Estimated by a model fitted to DFT

monoclinic HfO2 in P21/c, S on O's site next to interstitial Ni by surrogate HSE → binding energy of the complex for S(O)⁴⁺ + Niᵢ²⁺ ⇌ (S(O)-Niᵢ)⁶⁺ (positive if bound) -1.19 eV